Q: What does ML-DD-RSH-CAM give for the point defect H<sub>i</sub> in tetragonal Al<sub>2</sub>CS (P-4m2) (remark: further charges may be stable)?
A: The trap level E<sub>t</sub> − E<sub>v</sub> (+1/0) is 1.25 eV.

Q: What does ML-r2SCAN meta-GGA give for Rb2SOF4 (P2)?
A: The average electron effective mass is 4.4 m_0.

Task: estimate the ML-r2SCAN with HSE06 band edges result for the point defect As<sub>Si</sub> in monoclinic SiO<sub>2</sub> (Cc) (in the growth that favours it most) (remark: further charges may be stable).
Answer: formation energy for E<sub>F</sub> in the middle of the band gap 1.71 eV

Q: What does ML-r2SCAN with HSE06's shift give for a-Nb<sub>18.2</sub>Al<sub>11.2</sub>W<sub>2.6</sub>O<sub>64.7</sub>N<sub>3.4</sub> (remark: a learned potential made the glass; this method failed a lab check)?
A: The predicted Tauc-plot optical bandgap is 3.99 eV.

Q: What does ML-r2SCAN meta-GGA give for a-Si<sub>34.6</sub>Mg<sub>3</sub>O<sub>42.4</sub>N<sub>19.9</sub> (remark: a learned potential made the glass)?
A: The energy of formation (E<sub>form</sub>) is -2.21 eV/atom.

Q: What does ML-r2SCAN with HSE06 band edges give for the Mo<sub>5</sub>Si<sub>3</sub>/Cd<sub>2</sub>SeTe (001) interface (remark: this method failed a lab check)?
A: The φ<sub>Bn</sub> is 0.07 eV.

Q: What does ML-r2SCAN+rVV10 give for triclinic Sn<sub>2</sub>PbPoTe<sub>2</sub> (P-1)?
A: The hole eff. mass is 0.132 m_0.

Q: What does an ML model of a dielectric-dependent hybrid + spin-orbit coupling give for LaSc0.5Y0.5O3/KNbO3 on KNbO3(001) (remark: this method failed a lab check)?
A: The VBO (LaSc<sub>0.5</sub>Y<sub>0.5</sub>O<sub>3</sub> relative to KNbO<sub>3</sub>) is -0.12 eV.

Task: estimate the ML-HSE06 + spin-orbit coupling result for MgSe/Al0.375Ga0.625As0.875Sb0.125 on InP(110) (remark: this method failed a lab check).
Answer: CBO (Al<sub>0.375</sub>Ga<sub>0.625</sub>As<sub>0.875</sub>Sb<sub>0.125</sub> relative to MgSe) -0.48 eV

Q: What does ML-r2SCAN+rVV10 give for trigonal Nb<sub>2</sub>Ca (P-3m1)?
A: The compression modulus is 54 GPa.

Task: estimate the ML-r2SCAN meta-GGA result for orthorhombic AlGdB (Cmcm).
Answer: predicted band gap 0.00 eV

Q: What does ML-r2SCAN with HSE06 band edges give for the point defect Gd<sub>Hf</sub> in tetragonal Hf<sub>3</sub>GeO<sub>8</sub> (I-42m) (remark: further charges may be stable; 4f levels left out)?
A: The trap level E<sub>t</sub> − E<sub>v</sub> (0/−1) is 0.80 eV.

Task: estimate the ML-r2SCAN meta-GGA result for a dilute Ge dopant in cubic Mn (Im-3m).
Answer: solution energy referenced to the solute's elemental chemical potential -0.51 eV

Task: estimate the ML-r2SCAN meta-GGA result for monoclinic Al<sub>4</sub>Sc<sub>2</sub>Ba<sub>6</sub>O<sub>15</sub> (Cc) (remark: without LO-TO splitting).
Answer: top zone-centre optical mode 848 cm^-1

Q: What does ML-r2SCAN meta-GGA give for the (100) surface of NiGe2O5 (Cmcm)?
A: The surface energy per unit area is 0.85 J m-2.

Task: estimate the ML-HSE06 hybrid DFT result for the (20-3) surface of SiSeS (C2/m) (from the bulk band edges).
Answer: ionization energy 6.48 eV